Surrogate-model predictions

{"formula": "film of lead (100) [Fm-3m] on ZrW₂ (100) [Fd-3m]", "xc": "ML-estimated r²SCAN+rVV10", "work of separation [J/m²]": 2.77}
{"formula": "film of cesium auride (110) [Pm-3m] on lanthanum yttrium oxide (001) [Pnma]", "xc": "ML-estimated r²SCAN+rVV10", "work of separation [J/m²]": 0.86}
{"formula": "Fd-3m MgAl2O4(100) on P-43m Cu3NbS4(100)", "xc": "ML-estimated r²SCAN+rVV10", "work of separation [J/m²]": 1.02}
{"formula": "film of tungsten disilicide (001) [I4/mmm] on tin dioxide (100) [P4₂/mnm]", "xc": "ML-estimated r²SCAN+rVV10", "remark": "this method failed a lab check: work of separation", "work of separation [J/m²]": 2.69}